Approximate values from a learned model for known or invented materials.

Calculations on RhBaO3 (space group C2/m) with ML-r²SCAN yield a formation energy of -1.82 eV/atom. With ML-r2SCAN+rVV10, we obtain for PuCCl (space group C2/m) a formation energy of -1.35 eV/atom. With ML-r2SCAN+U, we obtain for V3O10As (space group P-4) a formation energy of -2.02 eV/atom. With ML-r2SCAN+rVV10, we obtain for VHfS4 (space group Amm2) a formation energy of -1.35 eV/atom. Calculations on Fr3RbTe2O6 (space group P-3m1) with ML-r2SCAN+rVV10 yield a formation energy of -1.63 eV/atom. Calculations on Au3Ag3Ga3Cs (space group P-4) with ML-r2SCAN+rVV10 yield a formation energy of -0.13 eV/atom. With ML-r²SCAN, we obtain for AgAl2 (space group P-3m1) a formation energy of 0.01 eV/atom. Calculations on GaSr2Te3Br (space group P-1) with ML-r2SCAN+rVV10 yield a formation energy of -1.50 eV/atom.